Read every value below as a machine-learned estimate of what the stated method would give, not as a calculation or measurement. Some random noise has been added.

Based on ML-predicted r2SCAN meta-GGA, the segregation energy (energy change on moving the dopant from inside the semiconductor to its most stable interface site) for the dizirconium silicide (relaxed from COD 2310931)/SiGe(110) interface with an extra sulfur atom between lattice sites (remark: an idealized interface) is estimated at about -3.0 eV.
Checked the ML-predicted HSE06 hybrid DFT incremental binding energy (separate cluster and interstitial minus the combined complex, all neutral) for interstitial sodium trapped by the vacancy-dopant cluster Mg3V in α-germanium and got 1.34 eV.
Question: For diamond-cubic Ge (Fd-3m, #227) containing interstitial zinc attached to a vacancy whose nearest neighbours include four Se, what is the attachment energy (one extra neutral interstitial joining a neutral cluster, positive if bound) in ML-predicted HSE06 hybrid DFT? Answer: 1.60 eV.
The ML-predicted HSE06 hybrid DFT functional places the binding energy of the added interstitial for interstitial copper bound to a vacancy whose nearest neighbours include two Zn in diamond-cubic Ge (#227) (remark: all defects neutral) at 2.72 eV.
For the full dissociation energy (cost of separating the cluster into a vacancy and individual dopants, all neutral) for a vacancy whose nearest neighbours include two S and one Ge in diamond cubic silicon, the ML-predicted HSE06 hybrid DFT value is 6.2 eV.
For substitutional C on the Zn site complexed with a Zn-site vacancy in ZnO, ML-predicted HSE06 hybrid DFT gives the complex binding energy for neutral defects (positive means attraction) as 3.8 eV.
